Surrogate-model predictions

aluminum nitride, nearest-neighbor Zr_Al–Sc_Al pair by ML-predicted HSE06 (remark: shallow levels aren't counted) → donor ionization energy (0/+) 1.34 eV